Estimates for ideal, clean interfaces

tetragonal FeNi (001) with a face-centered cubic Pd (111) overlayer was studied in ML-estimated r2SCAN+rVV10, where its work per unit area to separate the interface into two free surfaces equals 4.79 J m-2.
Fd-3m Si(111) on R-3m Bi2Te3(0001) was studied in ML-estimated r2SCAN+rVV10, where its work per unit area to separate the interface into two free surfaces equals 1.02 J m-2.
hexagonal Mo₂GaC (101̄2) with a B1 LaBi (100) overlayer was studied in ML-estimated r2SCAN+rVV10, where its work per unit area to separate the interface into two free surfaces equals 1.86 J m-2.
Within ML-estimated r2SCAN+rVV10, P42/mnm V8N(110) on C2/c Li3TaO4(001) (remark: this method failed a lab check: work of separation) is found to have a work per unit area to separate the interface into two free surfaces of 2.57 J m-2.
body-centered cubic Li (110) with a face-centered cubic Pd (100) overlayer was studied in ML-estimated r2SCAN+rVV10, where its work per unit area to separate the interface into two free surfaces equals 3.38 J m-2.
Within ML-estimated r2SCAN+rVV10, monoclinic Sr₂Ru₃O₁₀ (101̄) with a face-centered cubic Pt (100) overlayer is found to have a work per unit area to separate the interface into two free surfaces of 2.28 J m-2.
Within ML-estimated r2SCAN+rVV10, B2 HoHg (100) with an inverse perovskite Ti₃AlN (100) overlayer is found to have a work per unit area to separate the interface into two free surfaces of 2.68 J m-2.
face-centered cubic Al (100) with a cubic HfN (100) overlayer was studied in ML-estimated r2SCAN+rVV10, where its work per unit area to separate the interface into two free surfaces equals 1.95 J m-2.
Within ML-estimated r2SCAN+rVV10, tetragonal PbTiO₃ (100) with a cubic LaPt₂ (111) overlayer (remark: this method failed a lab check: work of separation) is found to have a work per unit area to separate the interface into two free surfaces of 2.59 J m-2.
B3 AlSb (111)A with a rhombohedral B (101̄1) overlayer was studied in ML-estimated r2SCAN+rVV10, where its work per unit area to separate the interface into two free surfaces equals 1.86 J m-2.
normal spinel MgIn₂S₄ (100) with a cubic RuS₂ (100) overlayer was studied in ML-estimated r2SCAN+rVV10, where its work per unit area to separate the interface into two free surfaces equals 0.62 J m-2.
Within ML-estimated r2SCAN+rVV10, orthorhombic SrHfO₃ (101) with a cubic BaSnO₃ (100) overlayer is found to have a work per unit area to separate the interface into two free surfaces of 3.1 J m-2.
rhombohedral B (112̄0) with a cubic GeTe (110) overlayer was studied in ML-estimated r2SCAN+rVV10, where its work per unit area to separate the interface into two free surfaces equals 2.16 J m-2.
tetragonal Y₂BiO₂ (101) with a cubic HfRu (111) overlayer was studied in ML-estimated r2SCAN+rVV10, where its work per unit area to separate the interface into two free surfaces equals 2.27 J m-2.
cubic YSe (100) with a cubic ThN (100) overlayer was studied in ML-estimated r2SCAN+rVV10, where its work per unit area to separate the interface into two free surfaces equals 1.01 J m-2.
Within ML-estimated r2SCAN+rVV10, tetragonal W₂B (001) with a WC-type ZrTe (101̄0) overlayer is found to have a work per unit area to separate the interface into two free surfaces of 2.61 J m-2.
A-Nd₂O₃ (011̄1) with a trigonal BaZnO₂ (101̄0) overlayer was studied in ML-estimated r2SCAN+rVV10, where its work per unit area to separate the interface into two free surfaces equals 1.51 J m-2.
the TiSi₂ (010) (C54 structure)/Nb (110) interface was studied in ML-estimated r2SCAN+rVV10 (remark: this method has passed no lab check, and failed one on pairs that react), where its reversible work per unit area to separate the interface into two free surfaces equals 3.93 J m-2.
Within ML-estimated r2SCAN+rVV10, cubic LaB₆ (111) with a trigonal Sb₂Te (0001) overlayer is found to have a work per unit area to separate the interface into two free surfaces of 0.6 J m-2.
Within ML-estimated r2SCAN+rVV10, tetragonal Pr₂O₂Te (101) with an orthorhombic K₂PtS₂ (011) overlayer is found to have a work per unit area to separate the interface into two free surfaces of 0.63 J m-2.
Within ML-estimated r2SCAN+rVV10, P42/mnm IrO2(110) on Fm-3m PbTe(100) (remark: this method failed a lab check: work of separation) is found to have a work per unit area to separate the interface into two free surfaces of 1.32 J m-2.
Within ML-estimated r2SCAN+rVV10, tetragonal Ga₂AsP (100) [zincblende (110)] with a rhombohedral TlBiS₂ (011̄2) overlayer is found to have a work per unit area to separate the interface into two free surfaces of 0.63 J m-2.
orthorhombic Zn₂SnO₄ (001) [spinel (100)] with a WC-type ZrTe (112̄0) overlayer was studied in ML-estimated r2SCAN+rVV10 (remark: this method failed a lab check: work of separation), where its work per unit area to separate the interface into two free surfaces equals 1.83 J m-2.
the Mg-terminated KMgF₃ (001) (cubic perovskite type)/Tl (0001) interface was studied in ML-estimated r2SCAN+rVV10 (remark: this method failed a lab check: a work of adhesion's change between two substrates), where its reversible work per unit area to separate the interface into two free surfaces equals 0.33 J m-2.
Within ML-estimated r2SCAN+rVV10, tetragonal Mo₂N (001) with a hexagonal YGa₂ (0001) overlayer is found to have a work per unit area to separate the interface into two free surfaces of 2.54 J m-2.
Within ML-estimated r2SCAN+rVV10, stannite-type Cu₂CdGeTe₄ (110) with a high-temperature BaSiO₃ (001) overlayer is found to have a work per unit area to separate the interface into two free surfaces of 0.41 J m-2.
Within ML-estimated r2SCAN+rVV10, cubic LaB₆ (111) with a cubic ScAl₃ (110) overlayer is found to have a work per unit area to separate the interface into two free surfaces of 1.71 J m-2.
Within ML-estimated r2SCAN+rVV10, cementite-type Cr₃C (010) with a face-centered cubic Au (111) overlayer is found to have a work per unit area to separate the interface into two free surfaces of 4.14 J m-2.
Within ML-estimated r2SCAN+rVV10, Pm-3n Mo3Ga(100) on P213 CoSi(100) is found to have a work per unit area to separate the interface into two free surfaces of 3.8 J m-2.
hexagonal ZnO (112̄0) with a cubic ThO₂ (110) overlayer was studied in ML-estimated r2SCAN+rVV10, where its work per unit area to separate the interface into two free surfaces equals 1.23 J m-2.
anti-K2NiF4-type Ca₄P₂O (110) with a cubic LaSb (100) overlayer was studied in ML-estimated r2SCAN+rVV10 (remark: this method failed a lab check: work of separation), where its work per unit area to separate the interface into two free surfaces equals 0.51 J m-2.
Im-3m Ta(110) on P-421m BaSe3(100) was studied in ML-estimated r2SCAN+rVV10 (remark: this method failed a lab check: work of separation), where its work per unit area to separate the interface into two free surfaces equals 3.64 J m-2.